Rough figures, taken from calculations and perturbed at random.

Approximate DFT-HSE06 | the Ge_{Al}–Zn_{Al} center in wurtzite aluminum nitride (P6_3mc) | pair binding energy (neutral pair from neutral constituents, isolated defects minus complex) | 5.0 eV
In the case of the Be_{B}–V_{As} center in cubic boron arsenide (remark: Be_B–v_As can rearrange into a lower defect; v_As(0) can rearrange into a lower defect), the pair binding energy (neutral pair from neutral constituents, isolated defects minus complex) from approximate DFT-HSE06 is about 2.3 eV.
If approximate DFT-HSE06 is used for the F_{i}–O_{i} center in zinc-blende SiGe (ordered mixed crystal) (remark: F_i can rearrange into a lower defect), the resulting pair binding energy (neutral pair from neutral constituents, isolated defects minus complex) is 1.19 eV.
The approximate DFT-HSE06 result for the pair binding energy (neutral pair from neutral constituents, isolated defects minus complex) of the Ti_{Hf}–H_{i} center in polar orthorhombic hafnium oxide (Pca2_1) is 1.92 eV.
In the case of the Mg_{Ga}–Se_{As} center in zinc-blende gallium arsenide (F-43m), the pair binding energy (neutral pair from neutral constituents, isolated defects minus complex) from approximate DFT-HSE06 is 1.48 eV.
Approximate DFT-HSE06 puts the pair binding energy (neutral pair from neutral constituents, isolated defects minus complex) for the N_{O}–H_{i} center in B1 magnesium oxide at 5.86 eV.
Within the approximate DFT-HSE06 approximation, the pair binding energy (neutral pair from neutral constituents, isolated defects minus complex) for the C_{Si}–O_{i} center in beta-silicon nitride (remark: C_Si–O_i(0) can rearrange into a lower defect; C_Si–O_i can rearrange into a lower defect) takes the value about 1.69 eV.
If approximate DFT-HSE06 is used for Si on Ga's site next to interstitial N in wurtzite GaN (P63mc), the resulting pair binding energy (neutral pair from neutral constituents, isolated defects minus complex) is about 2.17 eV.
This section concerns B on Ga's site next to Fe on Ga's site in wurtzite GaN (P63mc), whose pair binding energy (neutral pair from neutral constituents, isolated defects minus complex) in approximate DFT-HSE06 is about 0.15 eV.
Density functional theory with approximate DFT-HSE06 puts the pair binding energy (neutral pair from neutral constituents, isolated defects minus complex) for the F_{O}–H_{i} center in monoclinic InGaZnO4 (IGZO) (P2/m, ordered mixed crystal) at about -0.20 eV.
In approximate DFT-HSE06, the pair binding energy (neutral pair from neutral constituents, isolated defects minus complex) associated with Si on N's site next to interstitial O in beta-Si3N4 (P63/m) (remark: Si_N–O_i can rearrange into a lower defect) is 3.84 eV.
Turning to the N_{Se}–N_{Se} center in zinc-blende ZnSe (F-43m), the approximate DFT-HSE06 pair binding energy (neutral pair from neutral constituents, isolated defects minus complex) amounts to about -0.23 eV.
System: C on N's site next to P on Si's site in Si2N2O (Cmc21); functional: approximate DFT-HSE06; pair binding energy (neutral pair from neutral constituents, isolated defects minus complex): 4.87 eV.
